Approximate values from a learned model for possibly hypothetical materials:

AgMg (110) bonded to anatase-type TiO2 (001)
functional: ML-r2SCAN+rVV10
remark: this method failed a lab check
W_sep: 1.40 J/m²

Pd(001) on AlPO4(10−12) (berlinite structure)
functional: ML-r2SCAN+rVV10
remark: this method failed a lab check
W_sep: 0.71 J/m²

Pt3Sn(111) on BaO-ended BaTiO3(001) (cubic perovskite structure)
functional: ML-r2SCAN+rVV10
remark: this method failed a lab check
W_sep: 0.79 J/m²

Ca (001) bonded to La2SiO5 (−101)
functional: ML-r2SCAN+rVV10
remark: this method failed a lab check
W_sep: 0.93 J/m²

Pt3Sn (111) bonded to Mo2C (110)
functional: ML-r2SCAN+rVV10
remark: this method failed a lab check
W_sep: 3.82 J/m²

Bi(0001) on Ta3N5(110) (pseudobrookite structure)
functional: ML-r2SCAN+rVV10
remark: this method failed a lab check
W_sep: 0.49 J/m²

Bi (0001) bonded to MoSi-terminated Mo3Si (001)
functional: ML-r2SCAN+rVV10
remark: this method failed a lab check
W_sep: 1.58 J/m²

Sr (111) bonded to Li2CO3 (001)
functional: ML-r2SCAN+rVV10
remark: this method failed a lab check
W_sep: 0.37 J/m²

Ni(111) on ScB2(10−11) (aluminium diboride structure)
functional: ML-r2SCAN+rVV10
remark: this method failed a lab check
W_sep: 3.90 J/m²

Pb (111) bonded to Hf-terminated SrHfO3 (010)
functional: ML-r2SCAN+rVV10
remark: this method failed a lab check
W_sep: 0.59 J/m²

TiAl(101) on WC-ended W2C(110) (ζ-Fe2N structure)
functional: ML-r2SCAN+rVV10
remark: this method failed a lab check
W_sep: 4.43 J/m²

Ga (010) bonded to Ti5Si3 (10−10)
functional: ML-r2SCAN+rVV10
remark: this method failed a lab check
W_sep: 2.62 J/m²

TiN (001) bonded to LaGaO3 (100)
functional: ML-r2SCAN+rVV10
remark: this method failed a lab check
W_sep: 1.55 J/m²

Cu (001) bonded to Sr-terminated SrSnO3 (010)
functional: ML-r2SCAN+rVV10
remark: this method failed a lab check
W_sep: 0.89 J/m²

NiAl (110) bonded to SnO (001)
functional: ML-r2SCAN+rVV10
remark: this method failed a lab check
W_sep: 1.02 J/m²

Mg (0001) bonded to Ru-terminated RuSi (111)
functional: ML-r2SCAN+rVV10
remark: this method failed a lab check
W_sep: 2.29 J/m²

TiAl (101) bonded to PbF2 (111)
functional: ML-r2SCAN+rVV10
remark: this method failed a lab check
W_sep: 1.32 J/m²

Ni (001) bonded to BaF2 (111)
functional: ML-r2SCAN+rVV10
remark: this method failed a lab check
W_sep: 0.68 J/m²

V (110) bonded to rutile-type GeO2 (110)
functional: ML-r2SCAN+rVV10
remark: this method failed a lab check
W_sep: 3.27 J/m²

Hf (0001) bonded to Nb2C (0001)
functional: ML-r2SCAN+rVV10
remark: this method failed a lab check
W_sep: 4.54 J/m²

Ni(001) on Ta2C(01−12) (anti-CdI2 structure)
functional: ML-r2SCAN+rVV10
remark: this method failed a lab check
W_sep: 4.39 J/m²

Ba (110) bonded to B-terminated AlB2 (0001)
functional: ML-r2SCAN+rVV10
remark: this method failed a lab check
W_sep: 2.55 J/m²

TiAl(101) on HfN(001) (rock salt structure)
functional: ML-r2SCAN+rVV10
remark: this method failed a lab check
W_sep: 2.71 J/m²

Ir (001) bonded to V2C (111)
functional: ML-r2SCAN+rVV10
remark: this method failed a lab check
W_sep: 5.10 J/m²